Estimated by a model fitted to DFT

orthorhombic hafnium oxide (HfO$_2$) (Pca2$_1$, No. 29), vacancy–P defect pair (VHf–PHf) | surrogate HSE06 (remark: shallow levels aren't counted) | acceptor ionization energy (0/1−): 1.68 eV